compound	space group	functional	formation energy [eV/atom]
Cu2Se3Zr	C2/m, #12	ML-PBEsol	-0.74